Neural-network predictions for real and hypothetical materials (not simulated directly).

With ML-DFT-HSE06, we obtain for nitrogen replacing selenium in AgRbSe4 (P212121) (remark: further charges may be stable) a (-/0) thermodynamic transition level below the conduction band edge of 0.78 eV.
Calculations on Ca2Ba2Sb2S (I4/mmm) with ML-r2SCAN+rVV10 yield a frequency of the highest phonon mode of 394 cm^-1.
Calculations on Zr3Mg2Ag (P4/mmm) with ML-DFT-r2SCAN yield an optical absorption per unit volume of a small spherical particle in water between 700 and 1350 nm of 4.78 μm²/μm³.
Calculations on Sn2CsFrF10 (C2/c) with ML-r2SCAN shifted to the HSE06 gap yield an Abbe value of 83.
With ML-DFT-r2SCAN, we obtain for Cu6LaP2 (P4/mmm) a reflectivity for light of wavelength 633 nm of 51.0 %.
With ML-r2SCAN+U, we obtain for BaSr3MgCd3O12 (C2/m) a constant-volume specific heat capacity at 298 K of 0.449 kJ/(kg K).
Calculations on Rh15Sn6Fe5Ga3Al3Mg6 (P4/mbm) with ML-DFT-r2SCAN yield a real part of the dielectric function at 633 nm of -0.7.
With ML-DFT-HSE06, we obtain for CdEr4S7 (Cm) a theoretical density of 6.33 g/cm^3.